| formula | theory | remark | result |
|---|---|---|---|
| Zn0.375Cd0.625Se/In0.8125Al0.1875As interface (substrate: GaAs(001)) | ML-HSE06 with spin–orbit coupling | this method failed a lab check | conduction band lineup (In0.8125Al0.1875As measured from Zn0.375Cd0.625Se) 0.1 eV |
| In0.9375Ga0.0625As0.875Sb0.125/In0.0625Al0.625Ga0.3125Sb interface (substrate: GaSb(001)) | ML-HSE06 with spin–orbit coupling | this method failed a lab check | conduction band lineup (In0.0625Al0.625Ga0.3125Sb measured from In0.9375Ga0.0625As0.875Sb0.125) 1.4 eV |
| Hg0.6875Cd0.0625Mg0.25S0.6875Te0.3125/ZnTe interface (substrate: InP(110)) | ML-HSE06 with spin–orbit coupling | this method failed a lab check | conduction band lineup (ZnTe measured from Hg0.6875Cd0.0625Mg0.25S0.6875Te0.3125) 1.6 eV |
| AlAs0.375P0.625/Al0.125Ga0.875As0.8125P0.1875 on GaAs0.25P0.75(110) | ML-HSE06 with spin–orbit coupling | this method failed a lab check | conduction band lineup (Al0.125Ga0.875As0.8125P0.1875 measured from AlAs0.375P0.625) 0.4 eV |
| InAs/In0.875Ga0.125As0.75P0.25 interface (substrate: In0.15Ga0.85As(001)) | ML-HSE06 with spin–orbit coupling | this method failed a lab check | conduction band lineup (In0.875Ga0.125As0.75P0.25 measured from InAs) 0.2 eV |
| In0.625Al0.375As0.8125Sb0.1875/Hg0.125Cd0.875S0.0625Se0.875Te0.0625 on GaSb(001) | ML-HSE06 with spin–orbit coupling | this method failed a lab check | conduction band lineup (Hg0.125Cd0.875S0.0625Se0.875Te0.0625 measured from In0.625Al0.375As0.8125Sb0.1875) -0.3 eV |
| In0.5Ga0.5As/Zn0.3125Cd0.125Mg0.5625S0.375Se0.625 interface (substrate: InP(001)) | ML-HSE06 with spin–orbit coupling | this method failed a lab check | conduction band lineup (Zn0.3125Cd0.125Mg0.5625S0.375Se0.625 measured from In0.5Ga0.5As) 0.8 eV |
| In0.6875Ga0.3125As/In0.625Al0.3125Ga0.0625As on GaAs(001) | ML-HSE06 with spin–orbit coupling | this method failed a lab check | conduction band lineup (In0.625Al0.3125Ga0.0625As measured from In0.6875Ga0.3125As) 0.4 eV |
| In0.75Ga0.25As/Zn0.8125Cd0.125Mg0.0625Te interface (substrate: AlAs0.25Sb0.75(110)) | ML-HSE06 with spin–orbit coupling | this method failed a lab check | conduction band lineup (Zn0.8125Cd0.125Mg0.0625Te measured from In0.75Ga0.25As) 1.6 eV |
| In0.1875Al0.0625Ga0.75As/In0.3125Al0.6875As0.375P0.625 interface (substrate: AlAs0.625P0.375(001)) | ML-HSE06 with spin–orbit coupling | this method failed a lab check | conduction band lineup (In0.3125Al0.6875As0.375P0.625 measured from In0.1875Al0.0625Ga0.75As) 0.1 eV |
| In0.75Ga0.25As0.5625P0.4375/ZnSe0.9375Te0.0625 interface (substrate: GaAs0.9375Sb0.0625(001)) | ML-HSE06 with spin–orbit coupling | this method failed a lab check | conduction band lineup (ZnSe0.9375Te0.0625 measured from In0.75Ga0.25As0.5625P0.4375) 0.5 eV |
| AlAs0.0625Sb0.9375/Zn0.75Mg0.25Te on AlAs0.625Sb0.375(001) | ML-HSE06 with spin–orbit coupling | this method failed a lab check | conduction band lineup (Zn0.75Mg0.25Te measured from AlAs0.0625Sb0.9375) 0.3 eV |
| Si0.1875Ge0.6875Sn0.125/Al0.9375Ga0.0625As interface (substrate: GaAs0.6875P0.3125(110)) | ML-HSE06 with spin–orbit coupling | this method failed a lab check | conduction band lineup (Al0.9375Ga0.0625As measured from Si0.1875Ge0.6875Sn0.125) 0.1 eV |
| In0.3125Ga0.6875P/In0.625Ga0.375As0.75P0.25 interface (substrate: GaAs0.125P0.875(001)) | ML-HSE06 with spin–orbit coupling | this method failed a lab check | conduction band lineup (In0.625Ga0.375As0.75P0.25 measured from In0.3125Ga0.6875P) -0.5 eV |
| Mg0.3125Zn0.6875O/Cd0.25Zn0.75O interface (substrate: ZnO(0001)) | ML-HSE06 with spin–orbit coupling | this method failed a lab check | conduction band lineup (Cd0.25Zn0.75O measured from Mg0.3125Zn0.6875O) -1.0 eV |
| Al0.8125Ga0.1875P/Ge interface (substrate: AlSb(110)) | ML-HSE06 with spin–orbit coupling | this method failed a lab check | conduction band lineup (Ge measured from Al0.8125Ga0.1875P) -0.4 eV |